Compound & Functional & Remark & Interface separation energy [J/m2] \\
\hline
P-6m2 WN(10-12) on I-42m Cu2CdSnS4(001) & ML-r²SCAN+rVV10 & this method failed a lab check & 2.82 \\
silicon carbide (110) [F-43m]/orthorhombic magnesium heptaboride (011) junction & ML-r²SCAN+rVV10 & this method failed a lab check & 3.36 \\
P63/mmc Mg(0001) on Cmcm V2B3(010) & ML-r²SCAN+rVV10 & this method failed a lab check & 2.63 \\
cubic calcium telluride (100)/marcasite-type copper diselenide (101) junction & ML-r²SCAN+rVV10 & this method failed a lab check & 0.48 \\